Estimates, from a fitted model

Table. ML-estimated work function Φ [eV].
LiGaC2N4, 5.27
Ta5S8, 4.97
BiSH, 4.57
Sc0.9Nb0.1B6.09, 4.95
Ba(ScTe2)2, 4.15
Ga4Te3, 4.61
CuCNO, 5.28
HoB6, 4.65
Cu14Si6Ni5, 4.77
SrSi4, 3.90
La0.52Ca0.48B6, 2.78
Cs2Se, 2.35
PtB2, 5.16
Tb2CCl2, 3.80
CeNi1.72P0.5As1.5, 3.91
BaNi2O3, 3.30
SnPbSe2, 4.64
Ir0.96Pt0.04Sb2, 4.81
Ba2SnGe2, 2.70
B2N, 4.75
Ni9Se6S, 5.14
Ca3SiPt3O11, 5.31
In3GaSb4, 4.51
Y2Te2S, 4.48